ML estimates for real and hypothetical materials (not first-principles results).

ML-r²SCAN run on Al2Cu2SiNiAs2 (space group Pm) finished: predicted band gap = 0.00 eV
ML-RPBE run on Nb6KSe8 (space group P-3), (10-10) face finished: H adsorption energy (RPBE) = -0.87 eV